Surrogate-model predictions

[surrogate r2SCAN+rVV10] CaCO₃ (0001) (R-3c)/Ca₃VN₃ (010) (Cmcm) interface: work of separation = 0.7 J/m²
[surrogate r2SCAN+rVV10] TiRe (111) (Pm-3m)/NbAs (103) (I4₁md) interface: work of separation = 3.6 J/m²
[surrogate r2SCAN+rVV10] Ti (10-10) (P6₃/mmc)/Ag (110) (Fm-3m) interface: work of separation = 2.9 J/m²
[surrogate r2SCAN+rVV10] Au (110) (Fm-3m)/VP (10-10) (P6₃/mmc) interface: work of separation = 2.1 J/m²
[surrogate r2SCAN+rVV10] interface between Re (0001) and litharge-structured SnO (001) (remark: this method failed a lab check: a work of adhesion's change between two substrates): work of separation = 1.6 J/m²
[surrogate r2SCAN+rVV10] interface between RuAl (110) and FeB-structured ZrSi (111) (remark: this method has passed no lab check, and failed one on pairs that react): work of separation = 3.6 J/m²
[surrogate r2SCAN+rVV10] PdSi (101) (Pnma)/HoTe (100) (Fm-3m) interface: work of separation = 1.7 J/m²
[surrogate r2SCAN+rVV10] LiGa (110) (Fd-3m)/MoSi₂ (101) (I4/mmm) interface: work of separation = 2 J/m²